{"formula": "non-crystalline Ta2O5–ZnO–P2O5 (27.9 mol% Ta2O5, 52.9 mol% ZnO, 19.1 mol% P2O5)", "xc": "ML-r2SCAN+rVV10", "remark": "a learned potential made the glass", "Young's modulus [GPa]": 75}
{"formula": "C4H4N2NiO10Ti4", "sg": "#63", "xc": "ML-HSE06", "estimated band gap [eV]": 2.59}
{"formula": "Bi6Sn2U3Y5", "sg": "#25", "xc": "ML-r2SCAN+rVV10", "bulk modulus [GPa]": 64}
{"formula": "AsIr2O12Pd2V", "sg": "#163", "xc": "ML-HSE06", "remark": "without LO-TO splitting", "highest zone-center phonon frequency [cm⁻¹]": 736}
{"formula": "AtBaO2Sb", "sg": "#59", "xc": "ML-r2SCAN", "mean lattice thermal conductivity with one isotope of each element at 300 K by the Boltzmann equation in r2SCAN [W/(m K)]": 2.02}
{"formula": "ordered Ti0.75Zr0.25O2", "sg": "#151", "xc": "ML-r2SCAN", "bulk modulus [GPa]": 209}
{"formula": "Ag12O7Te", "sg": "#148", "xc": "ML-r2SCAN", "shear modulus [GPa]": 11.2}
{"formula": "amorphous Ta69Hf23Ti8 oxide", "xc": "ML-r2SCAN with HSE06's shift", "remark": "a learned potential made the glass; this method failed a lab check", "estimated Tauc gap [eV]": 4.58}
{"formula": "RuMo gate on a-ZrO2", "xc": "ML-r2SCAN", "remark": "a learned potential made the glass; this method failed a lab check", "effective work function [eV]": 4.17}
{"formula": "AlNiP5SiZr2", "sg": "#11", "xc": "ML-r2SCAN", "formation energy [eV per atom]": -0.83}
{"formula": "Hf7O16Sr2", "sg": "#148", "xc": "ML-r2SCAN", "mean linear thermal expansion at 300 K [ppm/K]": 7.0}
{"formula": "amorphous Ta61Sr39 oxynitride with 38% N", "xc": "ML-r2SCAN+rVV10", "remark": "a learned potential made the glass", "Young's modulus [GPa]": 82}
{"formula": "O3Tl2Zr", "sg": "#63", "case": "(110) surface", "xc": "ML-RPBE", "adsorption energy of Cl by RPBE [eV]": 0.36}
{"formula": "Y7Mg3In3N12", "sg": "P63/mmc", "xc": "ML-r2SCAN", "estimated band gap [eV]": 1.16}
{"formula": "Pd2Ru3Y3", "sg": "#63", "case": "(114) surface", "xc": "ML-r2SCAN+rVV10", "surface energy [J/m²]": 1.80}
{"formula": "monolayer TiS3 on MoSi2(110)", "xc": "ML-r2SCAN+rVV10 with HSE06 band edges", "remark": "this method failed a lab check", "electron barrier [eV]": 0.16}
{"formula": "lead iodide monolayer supported on platinum (100)", "xc": "ML-r2SCAN+rVV10", "unrelaxed work of separation [J/m²]": 1.54}
{"formula": "O12P2SrW2", "sg": "#14", "xc": "ML-r2SCAN", "bulk modulus [GPa]": 65}
{"formula": "Ag3SeS4", "sg": "I-42m", "case": "Ag migration by the interstitial mechanism, path: the easiest", "xc": "ML-r2SCAN on a learned potential's paths", "migration barrier [eV]": 0.14}
{"formula": "Ba3Ge3SeSn", "sg": "#42", "xc": "ML-HSE06", "estimated band gap [eV]": 0.66}
{"formula": "AlCsO2", "sg": "#227", "xc": "ML-r2SCAN", "electronic permittivity": 3.00}
{"formula": "Sm6Zr5Mn2Si5", "sg": "P-62m", "xc": "ML-r2SCAN", "bulk modulus [GPa]": 80}
{"formula": "Au3BaP", "sg": "#63", "case": "(010) surface", "xc": "an ML model of the study of adsorption in HSE06 (starting from r2SCAN's structures)", "adsorption energy of Cl by HSE06 [eV]": -1.12}
{"formula": "largely disordered IrSr on amorphous Al2O3", "xc": "ML-r2SCAN", "remark": "a learned potential made the glass", "unrelaxed work of separation [J/m²]": 3.11}
{"formula": "body-centered cubic tantalum (110) contact to rhombohedral Sb2TeSe2 (0001)", "xc": "ML-r2SCAN+rVV10 with HSE06 band edges", "remark": "this method failed a lab check", "electron barrier [eV]": -0.10}
{"formula": "amorphous Pb54B41Si5 oxynitride with 30% N", "xc": "ML-r2SCAN+rVV10", "remark": "a learned potential made the glass", "Young's modulus [GPa]": 43.7}
{"formula": "Co2NiTa", "sg": "#123", "xc": "ML-r2SCAN", "bulk modulus [GPa]": 253}
{"formula": "AlBa3O5", "sg": "#62", "case": "V_Ba migration, ion charge: 2, path: the easiest", "xc": "ML-r2SCAN on a learned potential's paths", "migration barrier [eV]": 1.15}
{"formula": "Cs12Cd2In2Se8S3", "sg": "P1", "case": "Cd migration by the interstitial mechanism, charge: 1, path: the easiest", "xc": "ML-r2SCAN+rVV10 on a learned potential's paths", "migration barrier [eV]": 0.49}
{"formula": "Co3I8O24Sr", "sg": "#2", "xc": "ML-HSE06", "estimated band gap [eV]": 3.67}
{"formula": "Y2Pd2Cu", "sg": "Immm", "xc": "ML-r2SCAN", "plasma frequency [eV]": 4.07}
{"formula": "Ba2CeO4", "sg": "Pbam", "case": "(110) surface, from the bulk band edges", "xc": "ML-r2SCAN", "ionization potential [eV]": 3.41}